Estimates for ideal, clean interfaces

[ML-predicted r2SCAN+rVV10] C15 YPt2(110) on top of tetragonal Y2BiO2(001): separation work = 3 J m-2
[ML-predicted r2SCAN+rVV10] Pm-3m ZrRu(100) on Fm-3m Pd(100): separation work = 5.16 J m-2
[ML-predicted r2SCAN+rVV10] hexagonal Hf(10-11) on top of hexagonal Co(0001): separation work = 4.39 J m-2
[ML-predicted r2SCAN+rVV10] cubic LaTe(100) on top of cubic ScNiBi(110) (remark: this method failed a lab check: work of separation): separation work = 1.15 J m-2
[ML-predicted r2SCAN+rVV10] cubic PbTiO3(110) on top of SiC(110) [F-43m]: separation work = 3.13 J m-2
[ML-predicted r2SCAN+rVV10] tetragonal Bi2O2Se(103) on top of orthorhombic Sb2Se3(101): separation work = 0.51 J m-2
[ML-predicted r2SCAN+rVV10] CuAu(101) bonded to TiAl-terminated antiperovskite-type Ti3AlN(111) (remark: this method has passed no lab check, and failed one on pairs that react): ideal work of separation (W_sep) = 3.65 J m-2
[ML-predicted r2SCAN+rVV10] orthorhombic Sr3P4(110) on top of cubic BaSnO3(100): separation work = 1.71 J m-2
[ML-predicted r2SCAN+rVV10] F-43m TiPtSn(110) on Pnma Ca2Ge(011): separation work = 1.86 J m-2
[ML-predicted r2SCAN+rVV10] Pm-3m MgAg(110) on Pm-3m TaIr3(100): separation work = 3.6 J m-2
[ML-predicted r2SCAN+rVV10] R-3m Bi3Se4(0001) on P63/mmc Pt2B(0001): separation work = 1.47 J m-2
[ML-predicted r2SCAN+rVV10] orthorhombic CrB(010) on top of wurtzite CuI(10-10) (remark: this method failed a lab check: work of separation): separation work = 2.21 J m-2
[ML-predicted r2SCAN+rVV10] FeB-type ZrGe(001) on top of orthorhombic Pd2B(010): separation work = 2.38 J m-2
[ML-predicted r2SCAN+rVV10] cubic BaF2(111) on top of cubic BeSe(100): separation work = 0.89 J m-2
[ML-predicted r2SCAN+rVV10] cuprite Cu2O(111) on top of 4H SiC(0001)B: separation work = 3.4 J m-2
[ML-predicted r2SCAN+rVV10] orthorhombic Ag5SbS4(010) on top of rhombohedral Bi2Te3(0001): separation work = 0.25 J m-2
[ML-predicted r2SCAN+rVV10] C15 HfMo2(100) on top of cubic MnSe(100) (remark: this method failed a lab check: work of separation): separation work = 2.78 J m-2
[ML-predicted r2SCAN+rVV10] Fm-3m Ir(111) on R3m ZrCl2(0001) (remark: this method failed a lab check: work of separation): separation work = 0.4 J m-2
[ML-predicted r2SCAN+rVV10] cubic YIr2(110) on top of rock-salt MgO(100) (remark: this method failed a lab check: work of separation): separation work = 1.18 J m-2
[ML-predicted r2SCAN+rVV10] A15 Cr3Si(110) on top of monoclinic Ga4GeO8(001) (remark: this method failed a lab check: work of separation): separation work = 3.26 J m-2
[ML-predicted r2SCAN+rVV10] MAX-phase Ti2AlN(0001) on top of trigonal CaMg2As2(0001) (remark: this method failed a lab check: work of separation): separation work = 1.94 J m-2
[ML-predicted r2SCAN+rVV10] tetragonal CaO2(001) on top of tetragonal CaMoO4(001): separation work = 0.52 J m-2
[ML-predicted r2SCAN+rVV10] loellingite FeAs2(010) on top of monoclinic Ca3V2O8(201): separation work = 0.5 J m-2
[ML-predicted r2SCAN+rVV10] trigonal Ti2O(0001) on top of rhombohedral MoS2(0001) (remark: this method failed a lab check: work of separation): separation work = 2.15 J m-2
[ML-predicted r2SCAN+rVV10] orthorhombic Fe3C(010) on top of NaTl-type LiGa(111): separation work = 2.24 J m-2
[ML-predicted r2SCAN+rVV10] I41/amd Mo2N(101) on I-43d Th3P4(110) (remark: this method failed a lab check: work of separation): separation work = 3.76 J m-2
[ML-predicted r2SCAN+rVV10] tetragonal YB4(100) on top of hexagonal Zr5Si3(0001): separation work = 3.85 J m-2
[ML-predicted r2SCAN+rVV10] orthorhombic Ir2Si(010) on top of cubic RuAl(110): separation work = 5.11 J m-2
[ML-predicted r2SCAN+rVV10] P42/nmc ZrO2(001) on Fm-3m PbSe(100): separation work = 0.49 J m-2
[ML-predicted r2SCAN+rVV10] Rh(111) on RuB2(110) (ruthenium diboride structure) (remark: this method has passed no lab check, and failed one on pairs that react): ideal work of separation (W_sep) = 4.53 J m-2
[ML-predicted r2SCAN+rVV10] hexagonal Co(10-11) on top of monoclinic ZnV2O6(001) (remark: this method failed a lab check: work of separation): separation work = 1.68 J m-2
[ML-predicted r2SCAN+rVV10] monoclinic MgGeO3(110) on top of tetragonal ZrO2(001): separation work = 1.1 J m-2